{"compound": "glassy Ge28Mo17Te55", "method": "ML-r²SCAN+rVV10", "remark": "a learned potential made the glass", "ΔEf [eV/atom]": -0.04}
{"compound": "FeNi15Sb4", "space_group": "P2_1/m, no. 11", "method": "ML-HSE06 hybrid DFT", "predicted bandgap [eV]": 0.00}